Machine-learning estimates, not calculations

* monoclinic HfO2 (P21/c), Nb_Hf substitutional defect adjacent to a single Co interstitial: surrogate HSE06 binding energy (positive if they attract) (between neutral defects) 0.44 eV